Machine-learning estimates, not calculations

formula; theory; remark; work of separation W_sep [J/m^2]
P4/mmm PdHg(101) on top of Cmcm V2B3(010); ML-r2SCAN+rVV10; -; 3.14
Fm-3m NbN(100) on P63/mmc LaSeF(10-12); ML-r2SCAN+rVV10; this method failed a lab check: work of separation; 1.11
Fm-3m Co2FeAl(100) on Pm-3m PbTiO3(110); ML-r2SCAN+rVV10; this method failed a lab check: work of separation; 1.96
P63/mmc PtSn(10-10) on top of P-3m1 HfS2(0001); ML-r2SCAN+rVV10; this method failed a lab check: work of separation; 0.44
Im-3m Nb(110) on Pm-3m ScRh3(111); ML-r2SCAN+rVV10; -; 4.71
ZnWO4(010) covered by Os(0001); ML-r2SCAN+rVV10; this method failed a lab check: a work of adhesion's change between two substrates; 1.25
Pm-3m TmMg(100) on top of Fm-3m Ir2P(100); ML-r2SCAN+rVV10; -; 5.24
Fm-3m CaO(100) on Pnma Sr3SiO(010); ML-r2SCAN+rVV10; -; 0.56
I-4 Ti3Ge(110) on top of P2/c Lu2WO6(101); ML-r2SCAN+rVV10; this method failed a lab check: work of separation; 2.6
Pmmn TaNi3(001) on top of C2/m TaSb2(001); ML-r2SCAN+rVV10; -; 4.11
Pm-3m VIr3(100) on Fm-3m MnS(100); ML-r2SCAN+rVV10; this method failed a lab check: work of separation; 2.55
P63/mmc InGaO3(0001) on top of Fm-3m K2SiF6(111); ML-r2SCAN+rVV10; -; 0.19
Fm-3m Ag(100) on top of P63/mmc Pt2B(10-10); ML-r2SCAN+rVV10; -; 2.44
Fm-3m Rh(100) on top of Cmce Ga(100); ML-r2SCAN+rVV10; -; 4.43
Im-3m Li(110) on top of P42/mnm IrO2(110); ML-r2SCAN+rVV10; -; 3.6
Immm Ti3B4(001) on top of C2/c Ta2O5(111); ML-r2SCAN+rVV10; this method failed a lab check: work of separation; 2.72
Pm-3m CsPbBr3(110) on top of P4/nmm AcOCl(001); ML-r2SCAN+rVV10; -; 0.32
Pm-3m ScAl3(100) on top of P63/mmc Ti3Al(0001); ML-r2SCAN+rVV10; -; 3.49
P4/mmm CoPt(101) on top of P42/mnm SnO2(110); ML-r2SCAN+rVV10; this method failed a lab check: work of separation; 1.09
P4/mmm FePt(001) on top of P42/mnm MgH2(101); ML-r2SCAN+rVV10; this method failed a lab check: work of separation; 2.56
Im-3m Ta(110) on top of C2/m ZnV2O6(001); ML-r2SCAN+rVV10; this method failed a lab check: work of separation; 2.85
Fm-3m Pd(110) on top of P-43m Cu3VS4(110); ML-r2SCAN+rVV10; this method failed a lab check: work of separation; 2.23
Pnnm CrB4(001) on P-3m1 MgI2(0001); ML-r2SCAN+rVV10; this method failed a lab check: work of separation; 0.43
P63/mcm Y5Ge3(0001) on R-3m Sb(0001); ML-r2SCAN+rVV10; -; 1.64
Pnma Ni2Ge(001) on top of Pnma Ca2Si(100); ML-r2SCAN+rVV10; this method failed a lab check: work of separation; 2.23
I4/mcm Ir3Si(001) on top of Cmc21 MoP2(010); ML-r2SCAN+rVV10; -; 3.34
Be(0001) on Nb-ended Nb2AlC(0001) (211 MAX structure); ML-r2SCAN+rVV10; this method has passed no lab check, and failed one on pairs that react; 4.56
Fm-3m ZrC(100) on top of Pm-3m PrMg(110); ML-r2SCAN+rVV10; -; 2.14
Cmcm CaAg(001) on P3121 GeO2(10-10); ML-r2SCAN+rVV10; this method failed a lab check: work of separation; 3.16
P212121 BaSiO3(001) on top of Fm-3m NaCl(100); ML-r2SCAN+rVV10; -; 0.36
F-43m SiGe(110) on Pnma Sr2Sn(100); ML-r2SCAN+rVV10; -; 1.53
zinc blende-type SiC(110) covered by Pb(001); ML-r2SCAN+rVV10; this method failed its lab check; 1.38